Estimated by a model fitted to DFT

Fm-3m Ir2P(111) on Fm-3m K2Se(111)
functional: estimated r²SCAN+rVV10
remark: this method failed a lab check: work of separation
work of separation: 0.6 J m⁻²

cubic ytterbium(110) deposited on silicon carbide (110) [F-43m]
functional: estimated r²SCAN+rVV10
remark: this method failed a lab check: work of separation
work of separation: 2 J m⁻²

Pnma SrCO3(001) on P-3m1 CaMg2N2(0001)
functional: estimated r²SCAN+rVV10
work of separation: 0.8 J m⁻²

pyrite-type ruthenium ditelluride (100) deposited on cubic lead sulfide (100)
functional: estimated r²SCAN+rVV10
work of separation: 0.5 J m⁻²